These calculated values have been blurred a little, so none is exact

According to approximate HSE06, a defect pair of Y substituting for Zr and Cl substituting for O in baddeleyite (ZrO₂) (remark: the host may rearrange around Cl_O–Y_Zr(+2)) has a (4+/2+) thermodynamic transition level below the conduction band edge of 4.77 eV.